Surrogate-model predictions

formula, space group, system, functional, result
diamond (C), -, O_i-B_C, estimated hybrid DFT (HSE06), binding energy (positive if they attract) (B_C(-1) + O_i(-2) → B_C–O_i(-3)) -1.49 eV
zinc-blende GaAs, "F-43m, no. 216", Se_As-F_As, surrogate hybrid DFT (HSE06), binding energy (positive if they attract) (between neutral defects) 0.48 eV
h-BN, -, P_N-I_N, ML-hybrid DFT (HSE06), binding energy (positive if they attract) (I_N(+2) + P_N(0) → I_N–P_N(+2)) 0.2 eV
diamond cubic Si, "Fd-3m, no. 227", Ni_i-F_i, ML-predicted hybrid DFT (HSE06), binding energy (positive if they attract) (Fermi level at the conduction band's bottom) 0.36 eV
beta-Si3N4, -, In_Si-Ca_Si, ML-hybrid DFT (HSE06), binding energy (positive if they attract) (between neutral defects) 0.81 eV
beta-Ga2O3, "C2/m, no. 12", Si_Ga-Mo_Ga, ML-predicted hybrid DFT (HSE06), binding energy (positive if they attract) (Mo_Ga(+3) + Si_Ga(+1) → Mo_Ga–Si_Ga(+4)) -0.87 eV
zinc-blende SiGe, F-43m, "Ga on Si's site next to interstitial Mn, an ordered alloy", estimated hybrid DFT (HSE06), binding energy (positive if they attract) (Fermi level at the conduction band's bottom) 0.2 eV
wurtzite AlN, "P6_3mc, no. 186", S_N-Lu_Al, ML-hybrid DFT (HSE06), binding energy (positive if they attract) (Lu_Al(0) + S_N(0) → Lu_Al–S_N(0)) 0.21 eV
HfO2, "Pca2_1, no. 29", W_Hf-La_Hf, ML-estimated hybrid DFT (HSE06), binding energy (positive if they attract) (La_Hf(-1) + W_Hf(0) → La_Hf–W_Hf(-1)) 0.15 eV
α-GaN, -, N_i-Ca_Ga, ML-hybrid DFT (HSE06), binding energy (positive if they attract) (Ca_Ga(0) + N_i(+1) → Ca_Ga–N_i(+1)) 1.38 eV
alpha-Al2O3, -, Re_Al-Br_O, ML-predicted hybrid DFT (HSE06), binding energy (positive if they attract) (Fermi level at the valence band's top) -1.73 eV
monoclinic ZrO2, -, K_i-W_Zr, estimated hybrid DFT (HSE06), binding energy (positive if they attract) (W_Zr(-1) + K_i(0) → W_Zr–K_i(-1)) 0.65 eV
CuAu-type In0.5Ga0.5As, -, "Si_Ga-Mg_Ga, an ordered alloy", ML-predicted hybrid DFT (HSE06), binding energy (positive if they attract) (between neutral defects) 0.92 eV
4H-SiC, -, O_i-Cl_Si, ML-hybrid DFT (HSE06), binding energy (positive if they attract) (between neutral defects) 2.81 eV
ordered Hf0.5Zr0.5O2, "Pc, no. 7", "Sc_Zr-La_Hf, an ordered alloy", ML-hybrid DFT (HSE06), binding energy (positive if they attract) (La_Hf(0) + Sc_Zr(0) → La_Hf–Sc_Zr(0)) 0.96 eV
bixbyite In2O3, Ia-3, Mg on In's site next to Na on In's site, surrogate hybrid DFT (HSE06), binding energy (positive if they attract) (between neutral defects) 1.22 eV
zincite (ZnO), -, v_O-Hf_Zn, ML-hybrid DFT (HSE06), binding energy (positive if they attract) (Fermi level at mid-gap) -1.08 eV
cuprite Cu2O, -, H_i-Sn_Cu, ML-estimated hybrid DFT (HSE06), binding energy (positive if they attract) (between neutral defects) 1.1 eV
anatase TiO2, I41/amd, Li on Ti's site next to Mn on Ti's site, surrogate hybrid DFT (HSE06), binding energy (positive if they attract) (Li_Ti(+1) + Mn_Ti(+1) → Li_Ti–Mn_Ti(+2)) 0.35 eV
α-quartz SiO2, -, Cu_i-Cu_i, ML-predicted hybrid DFT (HSE06), binding energy (positive if they attract) (Cu_i(-1) + Cu_i(+1) → Cu_i–Cu_i(0)) 2.58 eV